Surrogate-model predictions

Task: estimate the estimated r2SCAN+rVV10 result for Pd(110)/CoSi2(110).
Answer: interface separation energy 4.3 J/m^2

Q: What does estimated r2SCAN+rVV10 give for TbHg(110)/Rh(111)?
A: The interface separation energy is 3.73 J/m^2.

Q: What does estimated r2SCAN+rVV10 give for CaAg(010)/LiF(100) (remark: this method failed a lab check: work of separation)?
A: The interface separation energy is 0.47 J/m^2.

Task: estimate the estimated r2SCAN+rVV10 result for Al(110)/Ba3As2O8(01-12) (remark: this method failed a lab check: work of separation).
Answer: interface separation energy 0.92 J/m^2